- Sm2TeS2 (space group Pnma), (013) facet: ML-r²SCAN (remark: 4f levels left out) valence band maximum below the vacuum level 5.30 eV
- Ba3TeSeS (space group P-3m1), (10-12) facet: ML-r2SCAN+rVV10 valence band maximum below the vacuum level 4.31 eV
- P63/mmc Ho(10-11) on Fm-3m MgS(100): ML-r2SCAN+rVV10 with HSE06 band edges (remark: this method failed a lab check; 4f levels left out) n-SBH 0.45 eV
- sodium actinium cadmium oxide (NaAc3CdO6) (space group R-3c), Sb(Ac) defect: ML-HSE06 (remark: further charges may be stable) charge-state transition level (+1/0) referenced to the VBM 1.69 eV
- Gd16Si9Sn3S48 (space group P21): ML-r2SCAN, without spin-orbit coupling, over all directions electron band mass 6.6 m0
- interface of Pb0.5Sr0.5TiO3 with KNb0.5Ta0.5O3 (substrate: SrHf0.5Ti0.5O3(001)): an ML model of a dielectric-dependent hybrid with spin–orbit coupling (remark: this method failed a lab check) VBO (Sr0.5Pb0.5TiO3 − KTa0.5Nb0.5O3) 0.88 eV
- WTe2(001) [Pmn2_1]/CrSBr(001) [Pmmn]: ML-r2SCAN+rVV10 with HSE06 band edges (remark: this method failed a lab check) n-SBH 0.23 eV
- RbBa3AlGaB3O11 (space group Pm): ML-r²SCAN electron band mass 0.54 m0
- Mo(100) [Im-3m]/HfS2(0001) [P-3m1]: ML-r2SCAN+rVV10 with HSE06 band edges (remark: this method failed a lab check) n-SBH 0.28 eV
- AuAsO4 (space group C2/c), Si on As's site: ML-r2SCAN with HSE06 band edges (remark: further charges may be stable) charge-state transition level (+1/0) referenced to the VBM 0.35 eV
- interface of In0.1875Al0.125Ga0.6875As0.125P0.875 with Al0.1875Ga0.8125As0.75P0.25 (substrate: InP(001)): ML-HSE06 with spin–orbit coupling (remark: this method failed a lab check) CBO (Al0.1875Ga0.8125As0.75P0.25 − In0.1875Al0.125Ga0.6875As0.125P0.875) -0.06 eV
- cesium gallium phosphide (CsGaP2) (space group P2_12_12_1), (011) facet: ML-r²SCAN surface energy σ 0.31 J/m2